Rough figures, taken from calculations and perturbed at random

When the Mn-on-Ga substitution with an extra Li atom between lattice sites as its nearest neighbour in wurtzite GaN (space group P63mc) is calculated with approximate HSE06, the neutral binding energy is 1.8 eV.
When the first-neighbour pair formed by substitutional In on the Ga site and the In-on-Ga substitution in β-Ga2O3 is calculated with approximate HSE06, the binding energy for In_Ga(0) + In_Ga(0) → In_Ga–In_Ga(0) is -0.55 eV.
We ran approximate HSE06 on H at an interstitial site next to the Sc-on-Si substitution in 4H-SiC (space group P63mc) and found that its binding energy for all-neutral constituents is 3.32 eV.
When Ca replacing a Zr atom next to an O vacancy in monoclinic ZrO2 (space group P21/c) is calculated with approximate HSE06, the pair binding energy for a Fermi level at mid-gap is 1.1 eV.
When a Nb atom occupying a Hf site in monoclinic HfO2 (space group P21/c) is calculated with approximate HSE06, the location of ε(0/-1) above the valence band edge is 5.21 eV.
We ran approximate HSE06 on a H_i interstitial in α-Al2O3 (space group R-3c) and found that its CBM-referenced depth of ε(+1/-1) is 2.74 eV.